Estimates, from a fitted model

ML-estimated electronic permittivity
In0.98Ga0.02P 9.4
Y4GeO7 3.94
GaNaSe2 5.4
Ni0.9Fe0.1O (No. 225) 5.2
CdSb3 24.6
Fe0.88Cu0.12Pr2O4 4.72
AlTe4SiAg 8.6
VAuO3 6.1
B0.12Ga0.38In0.5P0.92Pt0.08 10.7
Fe3TlICl6 3.75
CsFeSb4W4O20 4.80
B0.64Al0.104In0.026Ga0.23N 4.33
V2CdZn3O9 4.17
W2Tl4LaCl15 3.91
Eu2ZnO4 4.31
Lu2NaS2Br3 3.97
Zn3LaSb3 18.4
La8Gd2O15 4.07
W5Lu2O13 6.4
Na18Sc4Mn3S18 4.15
Yb2ZnO4 (I4/mmm) 3.88
Tb4FeBi2S10 8.1
Eu2Cr2TiCl4O18 3.67
ScBr3 (No. 176) 3.72